# Values estimated by a neural network for materials that may not exist

## CuInGeSe4 (I-4), vanadium incorporated on the In sublattice
ML-DD-RSH-CAM results
remark: further charges may be stable
transition level ε(0/−1) measured from the VBM: 1.38 eV

## Ga5As3Se3 (Pmm2), As antisite on the Ga site (As_Ga)
ML-r2SCAN with HSE06 band edges results
remark: further charges may be stable
transition level ε(0/−1) measured from the VBM: 1.27 eV

## GeO2 (P42/nmc), Nb on O's site
ML-r2SCAN+rVV10 with HSE06 band edges results
remark: further charges may be stable
transition level ε(0/−1) measured from the VBM: 3.71 eV

## Cu2ZnSiTe2S2 (C2), Mg incorporated on the Te sublattice (Mg_Te)
ML-r2SCAN with HSE06 band edges results
remark: further charges may be stable
transition level ε(0/−1) measured from the VBM: 1.01 eV